At the ML-r2SCAN level, a NbAl3 contact to BeTe (110) shows an interface energy of 1.37 J/m². According to ML-HSE06 with spin–orbit coupling, the Ga0.0625In0.9375As/Al0.3125In0.6875As heterojunction, (110) orientation, at the in-plane lattice constant of InAs (remark: this method failed a lab check) has a hole barrier from the first layer into the second of 0.08 eV. According to ML-r2SCAN+rVV10, P-4m2 InGaSb2(100) [zincblende (110)] on P4/nmm BiOF(001) (remark: this method failed a lab check) has a work of separation of 0.32 J/m². At the ML-r2SCAN level, NaGaTe2 (Cmc21) (temperature: 300) shows a mean lattice thermal conductivity with one isotope of each element at 300 K by the Boltzmann equation in r2SCAN of 0.79 W/(m K). At the ML-r2SCAN+rVV10 level, a neutral vacant nitrogen site (VN) in cubic La7N8U (#225) (nitrogen-rich environment) shows a formation energy of 3.46 eV. At the ML-r2SCAN+U level, the (001) surface of monoclinic B2Mg3MnO8 (#12) (from the bulk band edges) shows an ionization energy of 7.06 eV. According to ML-r2SCAN+rVV10 with HSE06 band edges, Ga4GeO8 (20-1) with a CaMgC2O6 (21-34) overlayer has a valence offset (film less substrate) of 0.79 eV. At the ML-HSE06 with spin–orbit coupling level, In0.6875Al0.3125As0.9375P0.0625/InP on In0.875Al0.125P(001) (remark: this method failed a lab check) shows a hole barrier from the first layer into the second of 0.34 eV. At the ML-r2SCAN+rVV10 level, the (001) surface of HgBe4Te5 (I-4m2) (from the bulk band edges) shows an ionization energy of 4.40 eV. At the ML-r2SCAN level, the (110) surface of cubic Ir4P3Y (#221) shows a surface energy of 0.77 J/m². At the ML-HSE06 level, ScIn5GaAl5TeS17 (P1) shows an estimated band gap of 3.01 eV. At the ML-HSE06 level, orthorhombic Ag2GeHfO5 (#60) shows an estimated band gap of 2.73 eV. According to ML-r2SCAN+rVV10 with HSE06 band edges, Ga (010) on HfSiO4 (100) has an electron barrier of 2.50 eV. At the ML-HSE06 level, aluminum on the vanadium site (Al_V) in orthorhombic BiCa2O6V (#36) (remark: further charges may be stable) shows a transition level above valence band (+1/0) of 0.45 eV. According to ML-r2SCAN, Fe4Nb2C7 (P-3m1) has a shear modulus of 133 GPa. According to ML-r2SCAN, a film of crystalline Nb3TiC4 on a-Al2O3, with 7 interfacial O atoms per nm² (remark: a learned potential made the glass; this method failed a lab check) has an effective work function of 4.58 eV.